Estimates from a network trained on simulations for known or invented materials (not calculations):

Calculations on Nb4Mo3Mn in P4/mmm with ML-r2SCAN yield a plasma energy of 5.4 eV.
With ML-r2SCAN, we obtain for Re in Cu at 700 K a free energy of grain boundary segregation of -0.3 eV.
Calculations on TiN(001) on B-ended AlB2(0001) (aluminium diboride structure) with ML-r2SCAN+rVV10 (remark: this method failed a lab check) yield an interfacial cleavage energy of 2.0 J/m^2.
With ML-r2SCAN, we obtain for glassy 79La2O3-21Al2O3 (mol%) (remark: a learned potential made the glass) a total dielectric constant (electronic + ionic) of 23.
Calculations on the (001) surface of ScMgZrPd in P4mm with ML-r2SCAN yield a ΔE_O* (r2SCAN) of -2.9 eV.
Calculations on lithium replacing magnesium in Mg6TiO8 in Fm-3m with ML-HSE06 (remark: further charges may be stable) yield an E(0/-) - E_VBM of 0.6 eV.
With ML-r2SCAN, we obtain for amorphous Si76Al21Sc3 oxynitride with 35% N (remark: a learned potential made the glass) a predicted band gap including tail states of 3.3 eV.
With ML-r2SCAN+rVV10 with HSE06 band edges, we obtain for the cubic VN(100)/orthorhombic Rb2PtS2(001) contact (remark: this method failed a lab check) a Schottky barrier height for electrons of 1.9 eV.